Crystal; Symmetry; Case; Method; min(E_T − E_V, E_C − E_T) for the deepest defect level [eV]
hexagonal VWReSe3S3; No. 173; Ge-for-S substitution; ML-r2SCAN+rVV10, against HSE06's band edges; 0.451
tetragonal Sr2HfO4; No. 138; P-for-Hf substitution; ML-r2SCAN, against HSE06's band edges; 1.49
rhombohedral Ag2SnCl6; No. 148; Te-for-Cl substitution; ML-r2SCAN+rVV10, against HSE06's band edges; 1.43
orthorhombic TiSn3O8; No. 71; interstitial Ba; ML-r2SCAN, against HSE06's band edges; 1.07
orthorhombic Mg2SiO4 (magnesium orthosilicate); No. 62; Be-for-Si substitution; ML-r2SCAN, against HSE06's band edges; 3.03
orthorhombic In4Ga4SbAs7; No. 17; interstitial H; ML-r2SCAN+rVV10, against HSE06's band edges; 0.158
rhombohedral CaAl2Si2As2; No. 166; interstitial H; ML-r2SCAN, against HSE06's band edges; 0.244
PbLaRhTiO6; R3; Al on Ti's site; ML-r2SCAN, against HSE06's band edges; 0.355